Machine-learning estimates, not calculations

According to ML-predicted HSE06, an empty N lattice site adjacent to Y substituting for Ga in wurtzite GaN [P63mc] has a binding energy when E_F lies at mid-gap of 0.46 eV. According to ML-predicted HSE06, a complex of a niobium atom occupying an indium site and sulfur at an oxygen site in bixbyite In2O3 [Ia-3] has a binding energy for E_F pinned at the host's own trapped hole's level of -2.69 eV. According to ML-predicted HSE06, an interstitial H atom and Ge on the In sublattice on neighbouring sites in crystalline InGaZnO4, with Ga and Zn ordered in rows has a binding energy (positive if they attract) (between neutral defects) of -0.18 eV. According to ML-estimated HSE06, Sb on Al's site next to Zn on Al's site in α-Al2O3 has a fixed-charge binding energy (q = +2) of 0.2 eV. According to estimated HSE06, a nearest-neighbor pair of a lithium atom at an interstitial site and chlorine replacing an oxygen atom in baddeleyite (ZrO2) has a binding energy for Cl_O(+1) + Li_i(+1) → Cl_O–Li_i(+2) of -0.02 eV.